# Machine-learning estimates for real and hypothetical materials (not first-principles results)

ML-r2SCAN run on Na2PdS2 in No. 84, neutral missing Na atom (VNa), sodium chemical potential at its upper limit finished: ΔE_f without atomic relaxation = 3.05 eV